Neural-network predictions for known or invented materials (not first-principles results)

ML-r²SCAN run on Al10Ba3KGe24 (P-31m), interchange of one Al atom and one Ge atom, charge: 0 finished: energy required to interchange two atoms on nearby lattice sites = 0.46 eV
ML-r2SCAN+U run on FeLaSrO4 (I4mm), interchange of one Fe atom and one Sr atom, charge: 0 finished: energy required to interchange two atoms on nearby lattice sites = 4.34 eV
ML-r²SCAN run on SnHfO4 (I4_1md), interchange of one Sn atom and one Hf atom, charge: 0 finished: energy required to interchange two atoms on nearby lattice sites = -0.07 eV
ML-r²SCAN run on Ca3SeO6 (P21/c), Ca and Se on each other's sites, charge: 0 finished: energy required to interchange two atoms on nearby lattice sites = 5.26 eV
ML-r²SCAN run on Ta2BaO6 (P2_1/c), interchange of one Ta atom and one Ba atom, charge: 0 finished: energy required to interchange two atoms on nearby lattice sites = 5.59 eV
ML-r2SCAN+U run on FeEu3O6 (Cmc2_1), interchange of one Fe atom and one Eu atom, charge: 0 finished: energy required to interchange two atoms on nearby lattice sites = 2.46 eV
ML-r²SCAN run on BaSc2In2O (P4/mmm), In and Sc on each other's sites, charge: 0 finished: energy required to interchange two atoms on nearby lattice sites = 2.75 eV
ML-r2SCAN+rVV10 run on GeTiTe3 (P-31m), interchange of one Ge atom and one Ti atom, charge: 0 finished: energy required to interchange two atoms on nearby lattice sites = 1.33 eV
ML-r²SCAN run on NiGe (P6/mmm), interchange of one Ge atom and one Ni atom, charge: 0 finished: energy required to interchange two atoms on nearby lattice sites = 2.36 eV
ML-r²SCAN run on Al2Ti (P6_3/mmc), interchange of one Al atom and one Ti atom, charge: 0 finished: energy required to interchange two atoms on nearby lattice sites = 2.02 eV
ML-r²SCAN run on PtAl15 (P-6m2), interchange of one Pt atom and one Al atom, charge: 0 finished: energy required to interchange two atoms on nearby lattice sites = 0.63 eV
ML-r²SCAN run on Sc4RhCu2Al (R-3m), Al and Rh on each other's sites, charge: 0 finished: energy required to interchange two atoms on nearby lattice sites = 0.11 eV